Eu3Mg5 (Amm2) | ML-r²SCAN | bulk modulus 27.0 GPa
Cu$_2$SiO$_3$(103) slab (I4/mmm), from the bulk band edges | ML-HSE06 | ionization energy 6.18 eV
K$_2$YGaBr$_6$ (R3) | ML-HSE06 | estimated band gap 4.16 eV
amorphous SiAlO$_x$N$_y$ (Si:Al = 75:25, O:N = 46:54) | ML-r²SCAN+rVV10 (remark: a learned potential made the glass) | Young's modulus 180 GPa
TlAgZn14S16 (Imm2), Ag migration by the vacancy mechanism, charge: 1, path: the easiest | ML-HSE06 on a learned potential's paths | migration barrier 1.46 eV
TmScAl$_2$O$_6$ (C2/m) | ML-r²SCAN (remark: 4f levels left out) | estimated band gap 4.95 eV
Ca3MgU2N6 (C2/m) | ML-r²SCAN | electron effective mass 1.38 electron masses
W(110) on AlF3(01−12) (rhombohedral trifluoride structure) | ML-r²SCAN+rVV10 with HSE06 band edges | electron barrier 2.74 eV
amorphous Si$_{0.09}$Te$_{0.1}$Se$_{0.81}$ | ML-r²SCAN+D3 (remark: a learned potential made the glass) | estimated gap without tail states 1.51 eV
Si$_{16}$H$_{24}$Rh$_2$Mo$_2$O$_{10}$ (P-1) | ML-r²SCAN+rVV10 | shear modulus 9.0 GPa
Tb$_{12}$Cd$_{12}$Hg$_3$Pt$_2$S$_{30}$(11-20) slab (P3m1) | ML-r²SCAN (remark: 4f levels left out) | ionization energy 4.74 eV
Td-MoTe$_2$/1L GeS | ML-r²SCAN+rVV10 | unrelaxed work of separation 0.31 J/m²
LiCaGdSiO$_5$ (Pnma) | ML-r²SCAN | estimated band gap 4.62 eV
Pm-3m TiRu(111) on P63/mmc GaSe(0001) | ML-r²SCAN+rVV10 with HSE06 band edges (remark: this method failed a lab check) | electron barrier 0.69 eV
Ir (Fm-3m), dilute S solute | ML-r²SCAN | heat of solution from its element 2.83 eV
TiB (Cmcm) | ML-r²SCAN | mean linear thermal expansion at 300 K 5.9 ppm/K
junction between ZnO and AlGaN (Al content 12.5%), (10−10) orientation, at the in-plane lattice constant of GaN | ML-HSE06 with spin–orbit coupling (remark: this method failed a lab check) | hole barrier from the first layer into the second 0.14 eV
Al4Zn6CdCu13Ag3 (Pmmn), neutral Cu vacancy, Cu-rich | ML-r²SCAN | formation energy 0.35 eV
Ga3AlAs4 (P-43m), Al and Ga on each other's sites, charge: 0 | ML-r²SCAN | energy to exchange two nearby atoms -0.02 eV
DyIrSn (P-62m) | ML-r²SCAN | phonon-limited resistivity at 300 K 57 μΩ cm
(101̄)-oriented AsPd₂U surface (#14) | an ML model of the study of adsorption in HSE06+D4 (starting from r²SCAN+rVV10's structures) | adsorption energy of C by HSE06+D4 2.66 eV
HfCu(023) slab (Cmcm) | ML-PBEsol | work function 4.08 eV
PtGeTe (Pca21), (100) surface | ML-r²SCAN | adsorption energy of F by r2SCAN -0.35 eV
amorphous Ta55Al23Si22 oxide | ML-r²SCAN (remark: a learned potential made the glass) | estimated gap with tail states 3.72 eV
HfCo$_2$Rh$_9$ (P4/mmm), pair of Hf_Co and Co_Hf antisite defects, charge: 0 | ML-r²SCAN | energy to exchange two nearby atoms 0.12 eV
YFe$_2$Pd$_5$ (I4/mmm) | ML-r²SCAN | estimated band gap 0.00 eV
Sr$_3$Al$_2$F$_{12}$ (Pnnm), Al self-interstitial | ML-r²SCAN with HSE06 band edges (remark: further charges may be stable) | transition level above valence band (0/-1) 8.12 eV
NiSO3·6H2O (R3) | ML-r²SCAN | bulk modulus 33.1 GPa
Rb2Ba3Mn5Cl4F14 (P-1) | ML-HSE06 | estimated band gap 5.10 eV
Nb$_2$Rh(112) slab (I4/mmm) | ML-r²SCAN | surface energy 2.38 J/m²
a-Ta$_{0.6}$Mg$_{0.4}$O$_{1.9}$ deposited on InP | ML-r²SCAN with hybrid band edges (remark: a learned potential made the glass; this method failed a lab check) | electron barrier 2.34 eV
Y$_4$Cu$_7$O$_{16}$ (Pc) | ML-r²SCAN (remark: without LO-TO splitting) | highest zone-center phonon 677 cm⁻¹